1. NaSbTe2 [P-3m1]: ML-r²SCAN+rVV10 (remark: without LO-TO splitting) ω_max(Γ) 173 cm⁻¹
2. MnMg(SO4)2 [R-3]: ML-DFT-r2SCAN (remark: without LO-TO splitting) ω_max(Γ) 1199 cm⁻¹
3. CePrF6 [P321]: ML-r²SCAN+U (remark: without LO-TO splitting) ω_max(Γ) 454 cm⁻¹
4. radium iodide [P-62m]: ML-r²SCAN+rVV10 (remark: without LO-TO splitting) ω_max(Γ) 107 cm⁻¹
5. CaReO3 [Pnma]: ML-DFT-r2SCAN (remark: without LO-TO splitting) ω_max(Γ) 765 cm⁻¹
6. Hf3Ni3Bi2Pd2O19 [C2/c]: ML-r²SCANh (remark: without LO-TO splitting) ω_max(Γ) 745 cm⁻¹
7. Mg4Te3S [P-43m]: ML-r²SCANh (remark: without LO-TO splitting) ω_max(Γ) 317 cm⁻¹
8. CuMgLa2Ga2O8 [Pm]: ML-DFT-r2SCAN (remark: without LO-TO splitting) ω_max(Γ) 704 cm⁻¹